CaCl10F10O4U4Zn (space group P21/c); ML-r2SCAN+rVV10; mean electron effective mass: 46 electron masses
La3PtFe5O14 (space group P-1); ML-r²SCAN; mean electron effective mass: 6.9 electron masses
CuNi3O8PbSi (space group R3); ML-r2SCAN+U; mean electron effective mass: 1.17 electron masses
Li2O3Se (space group P21/c); ML-r²SCAN; mean electron effective mass: 1.65 electron masses
AsLi2NbO6 (space group P4mm); ML-r²SCAN; mean electron effective mass: 0.60 electron masses
Al3Cu3Ga14Se28Zn (space group P-42m); ML-r2SCAN+rVV10; mean electron effective mass: 0.181 electron masses
Ba3CaO9Pa2 (space group C2); ML-r²SCAN; mean electron effective mass: 24.4 electron masses
Mg2O8Zr3 (space group C2/m); ML-r²SCAN; mean electron effective mass: 1.12 electron masses
CaCd2Cl9Cs3 (space group P-3m1); ML-r2SCAN+rVV10; mean electron effective mass: 0.40 electron masses
CsLi2BrCl2 (space group Cmcm); ML-r2SCAN+rVV10; mean electron effective mass: 0.43 electron masses
K4Li3Na2Ni9O18 (space group P1); ML-r2SCAN+U; mean electron effective mass: 9.9 electron masses
ordered Hg0.5Zn0.5S (space group P3m1); ML-r²SCAN; mean electron effective mass: 0.116 electron masses
Ag2I4Sn (space group I-4m2); ML-r2SCAN+rVV10; mean electron effective mass: 0.48 electron masses
NaSi2(AsO4)3 (space group R-3); ML-r2SCAN+rVV10; mean electron effective mass: 0.50 electron masses
BaO8SnV2 (space group P-3); ML-r²SCAN; mean electron effective mass: 3.8 electron masses
AgH2Mn3O12P3 (space group C2/c); ML-r2SCAN+U; mean electron effective mass: 0.50 electron masses
K2MgSe2 (space group Ibam); ML-r2SCAN+rVV10; mean electron effective mass: 0.276 electron masses
LaO3Sc (space group Pnma); ML-HSE06 with spin-orbit coupling where it matters, over all directions; mean electron effective mass: 1.35 electron masses
AsCaLiS2Se (space group P-1); ML-r2SCAN+rVV10; mean electron effective mass: 0.44 electron masses
C6H12Cl2HgN4O3 (space group P-1); ML-r2SCAN+rVV10; mean electron effective mass: 2.36 electron masses
Ac4SiS8 (space group F-43m); ML-r²SCAN; mean electron effective mass: 0.52 electron masses
As2Se6Zn3 (space group I-43m); ML-r2SCAN+rVV10; mean electron effective mass: 0.96 electron masses
half-Heusler AsBeLi; ML-r²SCAN; mean electron effective mass: 0.34 electron masses
LaTe2O5 (space group Pbam); ML-r2SCAN+U; mean electron effective mass: 1.85 electron masses